Estimates, from a fitted model

For each compound: ML-estimated highest optical phonon frequency [THz]; ML-estimated thermal conductivity [W/mK]
Mn19As10Br18: 7.99, 1.64
cesium barium iodide CsBaI3: 3.14, 0.56
Mg2SrP2: 9.52, 6.9
Ba4La3Er3RuO15: 20.8, 1.48
S0.9Se0.1 (P3221): 14.5, 1.64
monoclinic strontium calcium chromium sulfide Sr2CaCrS6 (P2_1/c): 13.1, 1.16
tetragonal tantalum lithium oxide TaLi3O8 (I-42m): 26.3, 2.11
TmOF: 16.2, 5.4
TeBr: 5.75, 1.02
TiS1.98O0.02: 11.6, 5.5
KCrSi2O6: 31.5, 4.14
Ce4Hg2TeO9: 18.9, 1.52
lithium platinum carbide Li2PtC2: 55.6, 9.5
Rb2P5O13: 39.6, 2.02
K2SCl6: 11.7, 0.97
Cs2FeC5N5.94Br0.06O: 68.2, 1.70
LiAlH2CO5: 99.1, 2.28
Hg3Tl8Br12Cl: 4.42, 0.269
CeH15I3Br3O15: 83.4, 0.93
TbEr0.9Yb0.1Si: 7.88, 3.43
Cu6GaMn3Gd3O18: 21.0, 2.47
TeAs2O6: 26.3, 2.63
CuZr2SO6: 29.2, 2.82
rhodium oxide RhO3: 24.3, 9.9
Rb2PrY3Cu3S10: 10.0, 1.12
Sn3IO5F: 24.1, 3.21
hafnium bromide HfBr4: 7.79, 0.90
Ce4Si2Se3: 8.62, 1.50
CuBa3Sb2O9: 22.5, 2.43
Rb0.95Cs0.05LiF2: 11.1, 1.31
lead mercury oxide PbHg2O4: 18.6, 2.10
thallium vanadium oxide Tl3VO4: 23.6, 0.96